Compound & Space group & Case & Functional & Remark & IP [eV] \\
\hline
monoclinic SnGe(PO$_4$)$_2$ & C2/m & (001) surface, from the bulk band edges & ML-hybrid DFT (HSE06) & - & 6.66 \\
tetragonal BeSiB$_2$N$_4$ & I$\bar{4}$ & (100) surface, from the bulk band edges & ML-hybrid DFT (HSE06) & - & 7.62 \\
tetragonal In$_2$CS & I$\bar{4}$2d & (101) surface, from the bulk band edges & ML-DFT (r2SCAN) & - & 5.46 \\
monoclinic V$_7$Ga$_7$O$_{26}$ & Cm & (100) surface, from the bulk band edges & ML-r2SCAN+U & - & 5.90 \\
trigonal magnesium carbonate & P321 & (10$\bar{1}$2) surface, from the bulk band edges & ML-DFT (r2SCAN) & - & 7.60 \\
monoclinic CaLa$_2$WO$_6$ & P2$_1$/c & (010) surface, from the bulk band edges & ML-r2SCAN+U & - & 3.62 \\
orthorhombic Sr$_2$Ga$_2$Se$_5$ & Pna2$_1$ & (010) surface, from the bulk band edges & ML-DFT (r2SCAN) & - & 5.39 \\
BaMnB2O5 & P21/c & (11-1) surface, from the bulk band edges & ML-hybrid DFT (HSE06) & - & 4.92 \\
triclinic Al$_2$GeSiTe$_6$ & P$\bar{1}$ & (100) surface, from the bulk band edges & ML-hybrid DFT (HSE06) & - & 5.42 \\
monoclinic TbTeSe & C2/m & (10$\bar{1}$) surface, from the bulk band edges & ML-hybrid DFT (HSE06) & 4f levels left out & 5.30 \\
rhombohedral RbGdSe$_2$ & R$\bar{3}$m & (0001) surface, from the bulk band edges & ML-hybrid DFT (HSE06) & - & 2.03 \\
MgSc2Se4 & C2/m & (110) surface, from the bulk band edges & ML-DFT (r2SCAN) & - & 5.79 \\